Estimates from a network trained on simulations for possibly hypothetical materials (not calculations).

Task: estimate the ML-r2SCAN result for tetragonal Ir$_2$TiGe in I4/mmm, #139.
Answer: imaginary part of the dielectric constant due to interband transitions at 0.5 eV 26.5

Task: estimate the ML-r2SCAN result for orthorhombic Sr$_3$Ag$_2$Zn$_9$ in Immm, #71.
Answer: imaginary part of the dielectric constant due to interband transitions at 0.5 eV 98

Task: estimate the ML-r2SCAN result for tetragonal PdPtAl$_2$ in P4/mmm, #123.
Answer: imaginary part of the dielectric constant due to interband transitions at 0.5 eV 26.3

Q: What does ML-r2SCAN give for orthorhombic MgZn$_2$In$_3$Cu$_3$Pd$_3$ in Amm2, #38?
A: The imaginary part of the dielectric constant due to interband transitions at 0.5 eV is 79.

Task: estimate the ML-r2SCAN result for MnVSe3 in P63/mmc.
Answer: imaginary part of the dielectric constant due to interband transitions at 0.5 eV 31.5

Task: estimate the ML-r2SCAN result for orthorhombic TiMoB$_2$ in Imm2, #44.
Answer: imaginary part of the dielectric constant due to interband transitions at 0.5 eV 56

Q: What does ML-r2SCAN give for tetragonal LaSi$_3$Sb in I4mm, #107?
A: The imaginary part of the dielectric constant due to interband transitions at 0.5 eV is 47.

Task: estimate the ML-r2SCAN result for orthorhombic CaGa$_2$NiPt$_5$ in Cmcm, #63.
Answer: imaginary part of the dielectric constant due to interband transitions at 0.5 eV 60

Q: What does ML-r2SCAN give for tetragonal SrAgAu$_2$Si in I$\bar{4}$m2, #119?
A: The imaginary part of the dielectric constant due to interband transitions at 0.5 eV is 39.8.

Task: estimate the ML-r2SCAN result for cubic Sr$_3$CaZn$_9$Ga$_3$Sn$_4$ in Pm$\bar{3}$m, #221.
Answer: imaginary part of the dielectric constant due to interband transitions at 0.5 eV 57

Task: estimate the ML-r2SCAN+rVV10 result for monoclinic NbTeS in P2$_1$/m, #11.
Answer: imaginary part of the dielectric constant due to interband transitions at 0.5 eV 27.1

Task: estimate the ML-r2SCAN result for Ca5Ni3 in I4/mcm.
Answer: imaginary part of the dielectric constant due to interband transitions at 0.5 eV 58

Q: What does ML-r2SCAN give for Ta33Ti4Nb11 in Amm2?
A: The imaginary part of the dielectric constant due to interband transitions at 0.5 eV is 103.

Q: What does ML-r2SCAN give for Sc2Pt5Sb2 in P4/mmm?
A: The imaginary part of the dielectric constant due to interband transitions at 0.5 eV is 55.

Task: estimate the ML-r2SCAN result for orthorhombic PdCu$_5$ in Cmmm, #65.
Answer: imaginary part of the dielectric constant due to interband transitions at 0.5 eV 29.6

Task: estimate the ML-r2SCAN result for orthorhombic ScCo$_7$ in Cmcm, #63.
Answer: imaginary part of the dielectric constant due to interband transitions at 0.5 eV 86

Q: What does ML-r2SCAN give for orthorhombic PdIn$_6$Ga in Amm2, #38?
A: The imaginary part of the dielectric constant due to interband transitions at 0.5 eV is 156.

Task: estimate the ML-r2SCAN result for cubic RbCu$_8$ in P2$_1$3, #198.
Answer: imaginary part of the dielectric constant due to interband transitions at 0.5 eV 99

Q: What does ML-r2SCAN give for NdRu4P12 skutterudite?
A: The imaginary part of the dielectric constant due to interband transitions at 0.5 eV is 14.8.

Q: What does ML-r2SCAN give for monoclinic Mn$_2$In$_6$Cu$_9$Ni$_{12}$ in C2/m, #12?
A: The imaginary part of the dielectric constant due to interband transitions at 0.5 eV is 76.

Q: What does ML-r2SCAN give for orthorhombic SrAg$_2$InV in Imm2, #44?
A: The imaginary part of the dielectric constant due to interband transitions at 0.5 eV is 44.7.

Q: What does ML-r2SCAN give for tetragonal ScPd$_5$P in P4/mmm, #123?
A: The imaginary part of the dielectric constant due to interband transitions at 0.5 eV is 10.5.

Q: What does ML-r2SCAN give for rhombohedral YCuRh$_6$ in R$\bar{3}$m, #166?
A: The imaginary part of the dielectric constant due to interband transitions at 0.5 eV is 132.

Q: What does ML-r2SCAN give for La2NiGa2 in Pbcm?
A: The imaginary part of the dielectric constant due to interband transitions at 0.5 eV is 67.